At the ML-r2SCAN meta-GGA level, orthorhombic Sc2GaSbO7 [Imma, orthorhombic] shows a specific isochoric heat capacity c_v at T = 298 K of 0.520 J/(g K).
According to ML-r2SCAN meta-GGA, orthorhombic V6Mn5Ga [Immm, orthorhombic] has a specific isochoric heat capacity c_v at T = 298 K of 0.417 J/(g K).
According to ML-r2SCAN meta-GGA, TiNiAlBi [P4/nmm] has a specific isochoric heat capacity c_v at T = 298 K of 0.272 J/(g K).
According to ML-r2SCAN+U, Ti2Mn7Pb5O18 [I-4m2] has a specific isochoric heat capacity c_v at T = 298 K of 0.360 J/(g K).
According to ML-r2SCAN meta-GGA, orthorhombic RaB4O7 [Cmcm, orthorhombic] has a specific isochoric heat capacity c_v at T = 298 K of 0.422 J/(g K).
According to ML-r2SCAN+rVV10, monoclinic CsPrSiSe4 [P21, monoclinic] has a specific isochoric heat capacity c_v at T = 298 K of 0.265 J/(g K).
According to ML-r2SCAN meta-GGA, tetragonal HoBi2O4Br [P4/mmm, tetragonal] has a specific isochoric heat capacity c_v at T = 298 K of 0.235 J/(g K).
At the ML-r2SCAN meta-GGA level, orthorhombic SrLa4Al4TiO15 [Cmmm, orthorhombic] shows a specific isochoric heat capacity c_v at T = 298 K of 0.455 J/(g K).
At the ML-r2SCAN+U level, triclinic Lu3ScTa4O16 [P-1, triclinic] shows a specific isochoric heat capacity c_v at T = 298 K of 0.293 J/(g K).
At the ML-r2SCAN meta-GGA level, hexagonal VMg2 [P63/mmc, hexagonal] shows a specific isochoric heat capacity c_v at T = 298 K of 0.698 J/(g K).
At the ML-r2SCAN meta-GGA level, orthorhombic MgZn4Cd3Ge8Te16 [Imma, orthorhombic] shows a specific isochoric heat capacity c_v at T = 298 K of 0.239 J/(g K).
According to ML-r2SCAN meta-GGA, CaPtBr6 [Pcc2] has a specific isochoric heat capacity c_v at T = 298 K of 0.270 J/(g K).
At the ML-r2SCAN+rVV10 level, tetragonal Rb2AgAuCl6 [I4/mmm, tetragonal] shows a specific isochoric heat capacity c_v at T = 298 K of 0.349 J/(g K).
According to ML-r2SCAN+rVV10, tetragonal SrMnSbF [P4/nmm, tetragonal] has a specific isochoric heat capacity c_v at T = 298 K of 0.330 J/(g K).
At the ML-r2SCAN meta-GGA level, K3Hf2As10Pd10 [R-3m] shows a specific isochoric heat capacity c_v at T = 298 K of 0.261 J/(g K).
According to ML-r2SCAN+rVV10, cubic HgZnIn4Se8 [F-43m, cubic] has a specific isochoric heat capacity c_v at T = 298 K of 0.247 J/(g K).